Output of a DFT surrogate for known or invented materials (not simulated directly)

With ML-HSE06+D3, we obtain for Ba3Se6Y2 (C2/m, No. 12) a predicted band gap of 2.4 eV.
Calculations on MnP2S7Sr (P2_1/c, No. 14) with ML-HSE06 yield a predicted band gap of 3.5 eV.